| compound | space group | system | functional | remark | result |
|---|---|---|---|---|---|
| SrZrF6 (strontium hexafluorozirconate) | R-3m | - | ML-r²SCAN | - | electron effective mass m* 6.6 m0 |
| GaAsP (P content 12.5%)/Hg0.25Zn0.75S0.5Te0.5 interface on a (110) GaAs substrate | - | - | ML-HSE06+SOC | this method failed a lab check | valence band offset of GaAs0.875P0.125 with respect to Hg0.25Zn0.75S0.5Te0.5 0.12 eV |
| GeS2 | P21/c | I on S's site | ML-HSE06 | further charges may be stable | (1+/0) thermodynamic transition level above the valence band edge 2.15 eV |
| SrMg2Po3F18 | R-3 | - | ML-r²SCAN | - | modulus of rigidity (G) 24.0 GPa |
| RbYZnS3 | Cmcm | - | ML-r²SCAN+rVV10 | - | bulk modulus B0 32.8 GPa |
| Hf7ScCu2Si | Pnma | - | ML-r²SCAN | - | bulk resistivity at room temperature 149 μΩ cm |
| BaCu2 | Fd-3m | neutral Cu vacancy, Cu-rich | ML-r²SCAN | - | formation energy E_f 0.04 eV |
| amorphous Ga2O3-Na2O-ZrO2 (molar ratio 61.3:27.4:11.3) | - | - | ML-r²SCAN+rVV10 | a learned potential made the glass | formation energy -2.13 eV/atom |
| CaHfO3/K0.5Na0.5NbO3 on PrScO3(001) | - | - | an ML model of a dielectric-dependent hybrid+SOC | this method failed a lab check | conduction band offset of K0.5Na0.5NbO3 with respect to CaHfO3 -3.20 eV |
| Mn2GeSe3 | P3m1 | - | ML-r²SCAN+rVV10 | - | hole effective mass 0.73 m0 |
| amorphous Ga11Zr19S50Te20 | - | - | ML-r²SCAN+D3 | a learned potential made the glass | formation energy -0.71 eV/atom |
| VF3·2H2O | P21/c | - | ML-HSE06 | - | electronic dielectric constant 2.26 |
| Pt3Cu6Ge | Cmmm | Ge and Pt on each other's sites, charge: 0 | ML-r²SCAN | - | formation energy of a close antisite pair 0.83 eV |
| NbW2Se5Cl | R3m | - | ML-HSE06+D3 | - | predicted band gap Eg 1.05 eV |
| CsBaNpS3 | C2/c | - | ML-r²SCAN+rVV10 | - | hole effective mass 2.02 m0 |
| 3C-SiC (001) contacted by PtCoO2 | - | - | ML-r²SCAN with HSE06 band edges | this method failed a lab check | n-type Schottky barrier height 0.35 eV |